Estimated by a model fitted to DFT

Compound & Space group & Case & Method & Remark & -1/-3 transition level relative to the CBM (downward) [eV] \\
\hline
monoclinic HfO2 & P21/c & nearest-neighbour pair of a single Hf vacancy and one Al atom in place of a host Hf atom & surrogate HSE06 & shallow levels aren't counted & 3.64 \\